Approximate values: calculated results with some random noise added.

We consider the interface of Si0.5Ge0.5 on Si(001) (remark: the alloy is an ordered stand-in), for which the approximate DFT-HSE06 conduction band offset (Si0.5Ge0.5 less Si) is 0.02 eV.
If you need the conduction band offset (Si less Si0.75Ge0.25) for the interface of Si on Si0.75Ge0.25(001) (remark: the alloy is an ordered stand-in), approximate DFT-HSE06 gives about -0.24 eV.
Property: conduction band offset (Si0.5Ge0.5 less Si); system: the interface of Si0.5Ge0.5 on Si(110) (remark: the alloy is an ordered stand-in); approximate DFT-HSE06 value: -0.07 eV.
With the approximate DFT-HSE06 functional, the conduction band offset (GaAs less Ge) for the GaAs/Ge(110) interface works out to -0.10 eV.
The conduction band offset (GaAs less Ge) that approximate DFT-HSE06 assigns to the GaAs/Ge(001) interface is -0.11 eV.
Modelling the interface of germanium grown on (001) silicon with approximate DFT-r2SCAN, one finds that the conduction band offset (Ge less Si) is about 0.28 eV.
The approximate DFT-HSE06 number for the conduction band offset (GaAs less Ge) of the interface of GaAs on Ge(001) is about -0.22 eV.
The table lists the approximate DFT-HSE06 conduction band offset (Al0.25Ga0.75As less GaAs) for the interface of Al0.25Ga0.75As on GaAs(001) as 0.16 eV.
Based on approximate DFT-HSE06, the conduction band offset (Al0.5Ga0.5As less GaAs) for the interface between Al₀.₅Ga₀.₅As and the GaAs(001) substrate is estimated at 0.20 eV.
